# Properties predicted by machine learning for real and hypothetical materials

triclinic Co1 Fe2 Ge1 O6 in P1 was studied in ML-r²SCAN+U, where its mean electron mass equals 7.5 electron masses. Within ML-r²SCAN+rVV10, Na2O2·8H2O in C2/c is found to have a mean electron mass of 0.61 electron masses.